- tetragonal ZrNi4Mg3 (P4/mmm): ML-r²SCAN interband ε2 averaged over 800–2500 nm 36